Within ML-r²SCAN, the Al–Fe antisite pair in monoclinic iron monoaluminide (space group Cm) (charge: 0) is found to have an E$_{f}$ (close antisite pair) of 0.43 eV.